Machine-learning estimates, not calculations

We ran surrogate HSE06 on a complex of an interstitial K atom and substitutional Ni on the Hf site at nearest-neighbour separation in monoclinic HfO2 (P21/c) (remark: shallow levels aren't counted) and found that its position of the +2/+1 level above the VBM is 0.28 eV.